Approximate values from a learned model (not calculations).

crystal	symmetry	functional	resistivity ρ at 300 K [μΩ·cm]
Pt4Y	Imma	ML-DFT (r2SCAN)	25.9